Surrogate-model predictions

formula; theory; remark; work of separation W_sep [J m⁻²]
orthorhombic scandium monosilicide (010)/hexagonal manganese antimonide (10-10); estimated r2SCAN+rVV10; -; 1.6
hexagonal YCu5(10-10)/orthorhombic strontium hydride (100); estimated r2SCAN+rVV10; this method failed a lab check: work of separation; 1.3
cubic barium stannate (100)/hexagonal CaAgAs(10-10); estimated r2SCAN+rVV10; -; 2.4
hexagonal LaCu2(10-11)/β-WP2(010); estimated r2SCAN+rVV10; -; 2.2
orthorhombic Ti6Ge5(010)/cubic ScPt3(100); estimated r2SCAN+rVV10; -; 4
trigonal dititanium oxide (10-10)/orthorhombic Ag3Sn(001); estimated r2SCAN+rVV10; -; 3.4
cubic potassium zinc fluoride (110)/orthorhombic HfGeTe4(010); estimated r2SCAN+rVV10; -; 0.3
rhombohedral nickel(II) sulfide (11-20)/cubic potassium chloride (100); estimated r2SCAN+rVV10; this method failed a lab check: work of separation; 0.3
C15 NdMg2(110)/fcc lead(111); estimated r2SCAN+rVV10; -; 1.5
bcc chromium(111)/monoclinic molybdenum dioxide (100); estimated r2SCAN+rVV10; -; 3.1
Pm-3m ZrRu(100) on Cmcm ZrGe2(010); estimated r2SCAN+rVV10; -; 3.9
orthorhombic ditungsten carbide (111)/orthorhombic indium(I) iodide (010); estimated r2SCAN+rVV10; this method failed a lab check: work of separation; 1.6
cubic holmium monotelluride (100)/half-Heusler ThNiSn(100); estimated r2SCAN+rVV10; this method failed a lab check: work of separation; 1.4
Fd-3m LaMg2(111) on P-3m1 Co2AlSi2(0001); estimated r2SCAN+rVV10; -; 3
cubic aluminum phosphide (111)A/ε-GaSe(0001); estimated r2SCAN+rVV10; -; 0.4
tetragonal MnIr(112)/tetragonal ditungsten boride (001); estimated r2SCAN+rVV10; -; 5.1
tetragonal tin(101)/orthorhombic potassium triselenide (110); estimated r2SCAN+rVV10; this method failed a lab check: work of separation; 0.5
rhombohedral HgIn(11-20)/monoclinic vanadium pentoxide (001); estimated r2SCAN+rVV10; this method failed a lab check: work of separation; 1
I4/mmm SrGa4(101) on P63/mmc Ti(10-11); estimated r2SCAN+rVV10; -; 3.2
tetragonal trinickel phosphide (101)/orthorhombic copper germanide (001); estimated r2SCAN+rVV10; -; 2.6
CsCl-type PrHg(111)/orthorhombic barium chloride (001); estimated r2SCAN+rVV10; this method failed a lab check: work of separation; 0.7
MAX-phase V2GaC(0001)/monoclinic Hf2Te(001); estimated r2SCAN+rVV10; -; 2.7
C15 LuIr2(111)/orthorhombic zirconium digermanide (010); estimated r2SCAN+rVV10; -; 3.8
cubic tantalum carbide (100)/orthorhombic copper germanium telluride (010); estimated r2SCAN+rVV10; -; 0.9